Estimates, from a fitted model

# ML-estimated melting point [K]; ML-estimated Debye characteristic temperature [K]
I3 O2 Sb1 Sn2 is 732 147
F2 O1 S1 is 164 159
ZrI0.15Br3.08 is 816 145
Pb2 S5 W1 is 1124 161